These calculated values have been blurred a little, so none is exact.

Evaluating the energy of segregation per defect for a Σ9(221) grain boundary in Rh with Cl at interstitial site 1 and Si at interstitial site 2 with approximate r2SCAN gives about -1.2 eV.
Our approximate HSE06 estimate of the energy barrier for migration along [0 0 1] for Cr migration by the interstitial mechanism in GeO2 (P3121, α-quartz, charge +2, unpaired electrons: 4) is about 0.12 eV.
Approximate r2SCAN+rVV10 with HSE06 band edges | SiO$_2$(001) (I-42d) on a Cu$_2$WS$_4$(001) substrate | ΔE$_c$ (SiO$_2$ relative to Cu$_2$WS$_4$) | about 2.14 eV
System: the complex formed by a N dopant on a C site and interstitial N in 4H-SiC (remark: N_i can rearrange into a lower defect); functional: approximate HSE06; complex binding energy for ($\mathrm{N_{C}}$-$\mathrm{N_{i}}$)[1+] from $\mathrm{N_{C}}$[1+] + $\mathrm{N_{i}}$[0] (positive = bound): about 0.52 eV.
Question: For the complex formed by a Mg dopant on a Zn site and an O self-interstitial in InGaZnO$_4$ (P2/m, an ordered alloy), what is the complex binding energy for neutral pair from neutral constituents (positive = bound) in approximate HSE06? Answer: about 0.1 eV.
For P_As at the In$_{0.25}$Ga$_{0.75}$As/GaAs(001) interface (0.78×10¹⁴ per cm²), the segregation energy from bulk GaAs expected from approximate r2SCAN is 0.00 eV.
Turning to the complex formed by a C dopant on an O site and an Y dopant on a Hf site in HfZrO$_4$ (Pc, an ordered alloy), the approximate HSE06 (1+/1−) thermodynamic transition level below the conduction band edge amounts to about 2.17 eV.
For a BiOCl/SiH heterobilayer, the ΔE$_c$ (BiOCl relative to SiH) at the approximate r2SCAN+rVV10 with HSE06 band edges level of theory is -2.4 eV.
Based on approximate HSE06, the ΔE$_{seg}$ (bulk Ge → interface) for nitrogen replacing germanium or silicon at the interface of Si$_{0.5}$Ge$_{0.5}$ grown on (001)-oriented germanium (1.55×10¹⁴ per cm²) (remark: another sort of site lies lower; the alloy is an ordered stand-in) is estimated at -0.5 eV.
Q: What is the approximate HSE06 metastable (1−/2−) thermodynamic transition level below the conduction band edge for the complex formed by an Al dopant on a Zr site and a Ca dopant on a Zr site in monoclinic ZrO$_2$ (P2$_1$/c) (remark: the host may rearrange around Al_Zr–Ca_Zr(-1))? A: about 2.97 eV.
Evaluating the complex binding energy for neutral pair from neutral constituents (positive = bound) for the complex formed by a Cd dopant on a Ga site and a Li dopant on a Ga site in wurtzite GaN (remark: the host may rearrange around Cd_Ga–Li_Ga(0)) with approximate HSE06 gives about 0.8 eV.
Approximate r2SCAN+rVV10 with HSE06 band edges puts the ΔE$_v$ (GeSb$_2$Te$_4$ relative to WSe$_2$) for GeSb$_2$Te$_4$(0001) on a WSe$_2$(0001) substrate at 0.3 eV.
